Rough figures, taken from calculations and perturbed at random

## polar orthorhombic HfO2, Ta on Hf's site next to Zr on Hf's site
approximate HSE06 results
pair binding energy (Ta_Hf(+1) + Zr_Hf(0) → Ta_Hf–Zr_Hf(+1)): 0.3 eV